{"compound": "Fm-3m LaN(100) on P42/mnm TiO2(101)", "method": "ML-r2SCAN+rVV10", "interfacial dipole [eV]": -1.83}
{"compound": "Pnma GdGaO3(001) on Pmc21 AlInN2(010) [wurtzite (10-10)]", "method": "ML-r2SCAN+rVV10", "interfacial dipole [eV]": -0.23}
{"compound": "orthorhombic LiC (112)/rock-salt NiO (100) interface", "method": "ML-r2SCAN+rVV10", "interfacial dipole [eV]": -0.33}
{"compound": "rhombohedral MoB₂ (10-14)/tetragonal ZnSnAs₂ (100) interface", "method": "ML-r2SCAN+rVV10", "interfacial dipole [eV]": 0.31}